ML-r²SCAN gives Sn2O(PO4)2 [Pnma, #62] an E_form of -2.10 eV atom⁻¹.

ML-r2SCAN+rVV10 predicts that PbCu2IrTe4 [I-42m, #121] has an E_form of -0.05 eV atom⁻¹.